Estimated by a model fitted to DFT

alpha-GaN, magnesium–copper defect pair (Mg_Ga–Cu_i)
functional: ML-predicted HSE06
E_bind for Fermi energy at the valence band edge (isolated defects minus complex): 1.3 eV

tetragonal SrTiO3 (I4/mcm), As on O's site next to Mn on Sr's site
functional: surrogate HSE06
remark: shallow levels aren't counted
(3+/+) thermodynamic transition level above the valence band edge: 1.79 eV

zinc-blende GaAs, defect pair of a manganese dopant on a gallium site and an interstitial vanadium atom
functional: surrogate HSE06
E_bind for (Mn_Ga-vanadium_i)• from Mn_Ga′ + vanadium_i•• (isolated defects minus complex): 1.15 eV

4H-SiC, chlorine–fluorine defect pair (Cl_C–F_C)
functional: ML-estimated HSE06
remark: shallow levels aren't counted
(0/-) thermodynamic transition level above the valence band edge: 2.91 eV

cubic InP (F-43m), calcium–titanium defect pair (Ca_In–Ti_In)
functional: ML-estimated HSE06
E_bind for Fermi energy at mid-gap (isolated defects minus complex): 0.39 eV

LaAlO3 (R-3c), Nb migration by the interstitial mechanism, rhombohedral, charge +2
functional: ML-r²SCAN
migration barrier: 2.17 eV

wurtzite ZnO (P63mc), indium interstitial migration, +3 charge state
functional: ML-predicted r²SCAN
migration barrier: 1.16 eV

bixbyite In2O3 (Ia-3), magnesium–oxygen defect pair (Mg_In–O_i)
functional: ML-predicted HSE06
remark: shallow levels aren't counted
(0/-) thermodynamic transition level below the conduction band edge: 0.89 eV

zinc-blende ZnSe (F-43m), tantalum interstitial migration, +2 charge state
functional: ML-predicted r²SCAN
migration barrier: 1.31 eV

cubic C (Fd-3m), copper–hydrogen defect pair (Cu_i–H_i)
functional: ML-predicted HSE06
E_bind for (Cu_i-H_i)× from Cu_i× + H_i× (isolated defects minus complex): 2.52 eV

cubic GaP, beryllium–hydrogen defect pair (Be_Ga–H_i)
functional: ML-HSE06
E_bind for Fermi energy at mid-gap (isolated defects minus complex): 1.02 eV

θ-Al2O3 (C2/m), C on O's site next to Si on Al's site
functional: ML-HSE06
remark: shallow levels aren't counted
(0/-) thermodynamic transition level above the valence band edge: 4.51 eV